Machine-learning estimates, not calculations

Ni3Sn4(001)/Ge4As2Te7(0001) junction by ML-r2SCAN+rVV10 (remark: this method failed a lab check: work of separation) → work of interfacial separation 0.83 J/m²
Pd2Si(10−11)–Pt(111) interface by ML-r2SCAN+rVV10 (remark: this method has passed no lab check, and failed one on pairs that react) → work of separation (WoS) 3.36 J/m²
Pt2Ge(11-21)/Hf5Te4(110) junction by ML-r2SCAN+rVV10 → work of interfacial separation 2.02 J/m²
Immm Nb3B4(001) on R-3m RbSmSe2(10-14) by ML-r2SCAN+rVV10 (remark: this method failed a lab check: work of separation) → work of interfacial separation 1.56 J/m²